Rough figures, taken from calculations and perturbed at random

Calculations on the Si–S complex (Si(Hf)–S(O)) in monoclinic HfO2 in #14 with approximate DFT-HSE06 (remark: S_O–Si_Hf(+4) has rearranged away from the named sites; a level of S_O–Si_Hf may be missing) yield a complex binding energy (S(O)⁴⁺ + Si(Hf)⁰ ⇌ (S(O)–Si(Hf))⁴⁺, positive = bound) of 3.22 eV. With approximate DFT-HSE06, we obtain for the Y–Al complex (Y(Hf)–Al(Zr)) in HfO4Zr in #7 (modeled as an ordered alloy) a complex binding energy (neutral pair from neutral constituents, positive = bound) of 1.23 eV.